Machine-learning estimates, not calculations

Within ML-estimated DFT-HSE06, migration of the Nb interstitial in monoclinic zirconia (3+ charge state) is found to have a migration barrier of 2.41 eV.

Within ML-predicted DFT-HSE06, the Ge–N complex (Ge_Mo–N_S) in 2H-molybdenum disulfide (P6₃/mmc, #194) (remark: shallow levels aren't counted) is found to have a trap depth E_c − E_t (-/2-) of 0.64 eV.